Output of a DFT surrogate for possibly hypothetical materials (not first-principles results)

ZrPdSi in P21/m, no. 11; ML-r²SCAN; predicted band gap Eg: 0.0 eV
RhSi on AlGaN2(10-10); ML-r2SCAN with HSE06 band edges (remark: this method failed a lab check); electron barrier height: 1.7 eV
tetragonal Pd4Se(100)/orthorhombic Ba3P4(110) interface; ML-r2SCAN+rVV10 (remark: this method failed a lab check); work of separation per unit area: 2.4 J/m2
amorphous Zr56P44 oxynitride with 50% N; ML-r2SCAN+rVV10 (remark: a learned potential made the glass); material density: 4.5 g/cm3
(001)-oriented U2Cu2As3O surface in P4/nmm, no. 129; ML-RPBE; CO adsorption energy (RPBE): -0.6 eV
monolayer GeSe on CuZn(110); ML-r2SCAN+rVV10 with HSE06 band edges (remark: this method failed a lab check); electron barrier height: 1.0 eV
a-Al0.42Ta0.41Ti0.17O1.99; ML-r2SCAN with HSE06's shift (remark: a learned potential made the glass; this method failed a lab check); predicted Tauc bandgap Eg: 4.4 eV
amorphous W63Co23Pd14; ML-r²SCAN (remark: a learned potential made the glass); material density: 16.1 g/cm3
Ca2Ta15Zr32 in R-3, no. 148; ML-r2SCAN, from the Fermi surface; average plasma frequency: 2.0 eV
amorphous silicon tantalum oxynitride (Ta/(Si+Ta) = 0.25, N/(N+O) = 0.36); an ML model of a learned potential; mass density ρm: 4.0 g/cm3
NbS on InAlAs2(001); ML-r²SCAN; γ_int: 0.2 J/m2
Hf6AlN in R-3, no. 148, neutral N vacancy defect, nitrogen-rich environment; ML-r²SCAN; formation energy E_f: 4.1 eV
(010)-oriented CaCrF6 surface in C2/m, no. 12, from the bulk band edges; ML-r2SCAN+U; ionization potential (IP): 8.5 eV
Rb4CoNiSn3Au7 in P2, no. 3; ML-r²SCAN; formation enthalpy: -0.2 eV atom⁻¹
GdScTe3 in R3m; ML-r2SCAN+rVV10; formation enthalpy: -1.5 eV atom⁻¹
amorphous Si51B49 oxynitride with 52% N; ML-r²SCAN (remark: a learned potential made the glass); ε(0): 5.2